Machine-learning estimates, not calculations

Ag(110) on top of Si₂CN₄(100) by ML-predicted r2SCAN+rVV10 (remark: this method failed a lab check: work of separation) => work of separation 0.89 J/m^2
Pnma PdGe(111) on P6222 NbGe2(10-10) by ML-predicted r2SCAN+rVV10 => work of separation 2.56 J/m^2
P63mc MgTe(10-10) on C2/m Sb2AsS2(20-1) by ML-predicted r2SCAN+rVV10 => work of separation 0.33 J/m^2
Re(0001) on top of Pt₅Se₄(001) by ML-predicted r2SCAN+rVV10 => work of separation 2.29 J/m^2
Y₃TaO₇(100) on top of SrN₂O₆(110) by ML-predicted r2SCAN+rVV10 => work of separation 1.02 J/m^2
Ti₂O(0001) on top of LiGa(111) by ML-predicted r2SCAN+rVV10 => work of separation 2.13 J/m^2
Na₂O(111) on top of trigonal La₂O₃(01-11) by ML-predicted r2SCAN+rVV10 => work of separation 0.71 J/m^2
K₂MgH₄(001) on top of AlP(100) by ML-predicted r2SCAN+rVV10 => work of separation 1 J/m^2